Estimates, from a fitted model

For each compound: ML-estimated bulk modulus K [GPa]; ML-estimated point of fusion [K]
Ti0.55Nb0.45O2 = 190 2007
DyCoH3SO7 = 68 970
Na5CeCo (P4/mmm) = 12 546
CeCrSb3 = 77 1336
LuNi0.2Fe1.8 = 110 1552
ordered GeTe0.5S0.5 (R3m) = 39 835
SbNO = 28 858
Ir(TiSb3)4 = 90 1297